ML estimates for real and hypothetical materials (not simulated directly):

ordered In0.6Ga0.4 (P4/mbm) by ML-r2SCAN+rVV10 → shear modulus 8.5 GPa
CuZnMnSrSe4 (I-4) by ML-r2SCAN+rVV10 → energy of formation -1.01 eV per atom
strontium selenide(210) surface (Fm-3m), from the bulk band edges by ML-HSE06 → ionization potential 5.07 eV
Ni with Ta in solid solution (800 K) by ML-r²SCAN → free energy of segregation to grain boundaries -0.50 eV
PdAgAl2 (P4/mmm) by ML-r²SCAN → bulk modulus 136 GPa
Sr6CuSb2 (P-62m) by ML-r²SCAN → mean linear thermal expansion at 300 K 17.9 ppm/K
fcc copper, dilute solid solution of magnesium by ML-r²SCAN → heat of solution from its element 0.07 eV
pyrite-type copper diselenide(100) surface by ML-r²SCAN → surface energy 0.25 J/m²